According to ML-r2SCAN, V6BH9C11O3 in P1 has an elastic constant C33 of 72 GPa. At the ML-r2SCAN level, Rh3Nb in Pmm2, orthorhombic shows an elastic constant C33 of 478 GPa.